Values estimated by a neural network for possibly hypothetical materials (not first-principles results).

Calculations on GeAsSbTe glass (atomic ratio Ge:As:Sb:Te = 9:9:7:75) with an ML model of a learned potential yield a density (d) of 5.63 g/cm^3. Calculations on Si–Al–Y–O–N glass (21.5 at.% Si, 9.1 at.% Al, 5.8 at.% Y, 59.7 at.% O and 3.8 at.% N) with an ML model of a learned potential yield a density (d) of 2.90 g/cm^3. With an ML model of a learned potential, we obtain for GaTeSe glass (atomic ratio Ga:Te:Se = 14:26:60) a density (d) of 4.83 g/cm^3. Calculations on GeAsTeSe glass (atomic ratio Ge:As:Te:Se = 50:12:15:23) with an ML model of a learned potential yield a density (d) of 4.91 g/cm^3. With an ML model of a learned potential, we obtain for SiSe glass (atomic ratio Si:Se = 31:69) a density (d) of 3.05 g/cm^3. Calculations on Sr–Ge–Sc–O–N glass (20.2 at.% Sr, 17.3 at.% Ge, 3.7 at.% Sc, 55.2 at.% O and 3.5 at.% N) with an ML model of a learned potential yield a density (d) of 4.18 g/cm^3. Calculations on Si18.8Y11.6Al5.8O63.8 glass with an ML model of a learned potential yield a density (d) of 3.32 g/cm^3. With an ML model of a learned potential, we obtain for Si24.3Sc7.5Ta2.4O65.8 glass a density (d) of 2.82 g/cm^3. Calculations on SiAsTeSe glass (atomic ratio Si:As:Te:Se = 16:39:36:9) with an ML model of a learned potential yield a density (d) of 4.52 g/cm^3. With an ML model of a learned potential, we obtain for GaSiSe glass (atomic ratio Ga:Si:Se = 10:18:72) a density (d) of 3.64 g/cm^3. Calculations on GeAsTeS glass (atomic ratio Ge:As:Te:S = 23:16:33:28) with an ML model of a learned potential yield a density (d) of 4.28 g/cm^3. Calculations on amorphous Si83Ti10Sc7 oxide with an ML model of a learned potential yield a density (d) of 2.28 g/cm^3. With an ML model of a learned potential, we obtain for SiSbTeSe glass (atomic ratio Si:Sb:Te:Se = 22:13:40:25) a density (d) of 4.35 g/cm^3. With an ML model of a learned potential, we obtain for amorphous Ge25Te75 a density (d) of 5.33 g/cm^3. With an ML model of a learned potential, we obtain for GaGeSiTe glass (atomic ratio Ga:Ge:Si:Te = 6:25:17:52) a density (d) of 4.81 g/cm^3. Calculations on amorphous As64Ge9Se27 with an ML model of a learned potential yield a density (d) of 4.44 g/cm^3. Calculations on SiAsS glass (atomic ratio Si:As:S = 20:5:75) with an ML model of a learned potential yield a density (d) of 1.85 g/cm^3. Calculations on Ti20.3Si8.5Ta3.9O67.3 glass with an ML model of a learned potential yield a density (d) of 4.02 g/cm^3. Calculations on GeAsTe glass (atomic ratio Ge:As:Te = 14:27:59) with an ML model of a learned potential yield a density (d) of 5.25 g/cm^3. Calculations on amorphous As74Y26 oxynitride with 9% N with an ML model of a learned potential yield a density (d) of 4.22 g/cm^3. Calculations on Y23.1Si11Sc3.8O62.2 glass with an ML model of a learned potential yield a density (d) of 4.36 g/cm^3. With an ML model of a learned potential, we obtain for GeAsSe glass (atomic ratio Ge:As:Se = 14:51:35) a density (d) of 4.38 g/cm^3. With an ML model of a learned potential, we obtain for GeSiTeSe glass (atomic ratio Ge:Si:Te:Se = 14:39:42:5) a density (d) of 4.24 g/cm^3. With an ML model of a learned potential, we obtain for GeSiS glass (atomic ratio Ge:Si:S = 57:23:20) a density (d) of 3.94 g/cm^3. Calculations on Si–Sc–Al–O–N glass (19.8 at.% Si, 14.9 at.% Sc, 2.6 at.% Al, 56.4 at.% O and 6.3 at.% N) with an ML model of a learned potential yield a density (d) of 2.93 g/cm^3. With an ML model of a learned potential, we obtain for GeAsTe glass (atomic ratio Ge:As:Te = 5:51:44) a density (d) of 5.20 g/cm^3. With an ML model of a learned potential, we obtain for Sr–Si–Ta–O–N glass (16.8 at.% Sr, 14.3 at.% Si, 9.8 at.% Ta, 37.2 at.% O and 21.9 at.% N) a density (d) of 4.92 g/cm^3. With an ML model of a learned potential, we obtain for amorphous Al56La40Si4 oxide a density (d) of 4.47 g/cm^3. With an ML model of a learned potential, we obtain for amorphous Ge60La29Ti11 oxynitride with 21% N a density (d) of 4.81 g/cm^3. Calculations on amorphous Se64Al18Ta18 oxynitride with 10% N with an ML model of a learned potential yield a density (d) of 4.28 g/cm^3. Calculations on amorphous As73Y27 oxide with an ML model of a learned potential yield a density (d) of 4.03 g/cm^3. With an ML model of a learned potential, we obtain for GeAsTe glass (atomic ratio Ge:As:Te = 57:14:29) a density (d) of 5.15 g/cm^3.